Read every value below as a machine-learned estimate of what the stated method would give, not as a calculation or measurement. Some random noise has been added.

This section concerns the Na_i defect at the interface of Si(110) with an overlayer of Hf (hcp) (remark: an idealized interface), whose interface segregation energy (lowest-energy interface site minus semiconductor bulk site) in ML-predicted r2SCAN is about -1.4 eV.
We consider the ZrW2/Si(001) heterointerface hosting an interstitial Ag atom (remark: an idealized interface), for which the ML-predicted r2SCAN bulk-to-interface segregation energy is -2.0 eV.
The bulk-to-interface transfer energy (dopant energy at the best interface site minus that in the semiconductor) for the Se-on-Si substitution at the boundary between Si(001) and a film of amorphous Zr0.9Al0.1O1.95 (remark: an idealized interface; a learned potential made the glass), according to ML-predicted r2SCAN, is -1.2 eV.
Note that the ML-predicted r2SCAN segregation energy (negative when the best interface site is more stable than a site inside the semiconductor) for interstitial Cr at the interface that Si(111) forms with Ca (remark: an idealized interface) is -0.81 eV.
The entry for interstitial Co at the interface of Si(001) with an overlayer of Pt2Ge (remark: an idealized interface) records the ML-predicted r2SCAN bulk-to-interface segregation energy as -2.2 eV.
Next is Sb on the Si sublattice at the boundary between Si(001) and a film of Au3Cu (remark: an idealized interface), where ML-predicted r2SCAN puts the segregation energy (minimum dopant energy over interface sites minus its energy within the semiconductor) at about -0.82 eV.
